Learned estimates of DFT results for known or invented materials:

Task: estimate the ML-r2SCAN result for Lu2Ge2O7 [C2/m] (temperature: 300).
Answer: directionally averaged lattice thermal conductivity κ_l at 300 K for a monoisotopic composition (Peierls–Boltzmann equation, r2SCAN) 6.4 W/mK

Q: What does ML-r2SCAN give for the (102) surface of C10H17N3O4 [P21]?
A: The r²SCAN adsorption energy of H is 0.69 eV.

Q: What does ML-HSE06 give for monoclinic In24CrSi23O72 [C2]?
A: The optical dielectric constant is 3.48.

Task: estimate the ML-HSE06 result for hexagonal LuAgSi [P-62m].
Answer: estimated band gap 0.00 eV

Q: What does ML-HSE06 + SOC give for GaP0.8125As0.1875/In0.25Al0.125Ga0.625P, pseudomorphic on GaSb(001) (remark: this method failed a lab check)?
A: The VBM of the first layer relative to the second layer is 0.20 eV.

Task: estimate the ML-r2SCAN result for orthorhombic Tm8HfTi3O20 [Pnma].
Answer: average linear thermal expansion coefficient at 300 K 6.9 ppm/°C

Q: What does ML-r2SCAN give for a-Nb0.87Mg0.13O2.305 (remark: a learned potential made the glass)?
A: The ε_s is 22.2.

Task: estimate the ML-r2SCAN result for rhombohedral Cu5GaO4 [R-3m].
Answer: high-frequency dielectric constant ε_∞ (r2SCAN) 7.89

Q: What does ML-r2SCAN with HSE06 band edges give for a magnesium-on-indium substitution (MgIn) in monoclinic InAl2P3 [Cc] (remark: further charges may be stable)?
A: The trap level E_t − E_v (1-/0) is 0.08 eV.

Task: estimate the ML-r2SCAN result for a pair of Ag_Hg and Hg_Ag antisite defects in tetragonal Ag2HgGeS4 [I-42m] (charge: 0).
Answer: energy required to interchange two atoms on nearby lattice sites 0.17 eV

Task: estimate the ML-r2SCAN result for DyTi4Al4Ga8Ag [P1] (remark: 4f levels left out).
Answer: estimated band gap 0.00 eV

Q: What does ML-r2SCAN+rVV10 give for PdS2 monolayer on a VS2 electrode?
A: The unrelaxed interfacial cleavage energy is 0.31 J/m².